All results below come from a machine-learned surrogate that estimates what the named method would give; none is a calculation or measurement. Some random noise has been added.

What does surrogate r²SCAN give for the solute segregation energy (energy with the dopant at its preferred interface site less that with it in the semiconductor) of an interstitial Ta atom at the interface of ErSi (CrB type) on Ge (110) (remark: an idealized interface)? -3.4 eV.
The interface segregation energy (referenced to the dopant inside the semiconductor, negative if the best interface site attracts it) that surrogate r²SCAN assigns to one Pt atom in an interstitial position at the interface between CuTe (relaxed from COD 1526237) and Si (110) (remark: an idealized interface) is -1.56 eV.
Checked the surrogate HSE06 pairing energy (neutral pair from neutral constituents, isolated defects minus complex) for Ba on B's site next to Cu on B's site in cubic BAs (F-43m) and got 1.1 eV.
System: a nearest-neighbor Te_O–Ru_i pair in bromellite (BeO); functional: surrogate HSE06; binding energy (neutral defects, positive if bound): -0.50 eV.
In the surrogate HSE06 description of an aluminum–niobium defect pair (Al_i–Nb_i) in sinoite (Si2N2O), the binding energy of the complex (neutral defects, isolated defects minus complex) is about 1.9 eV.
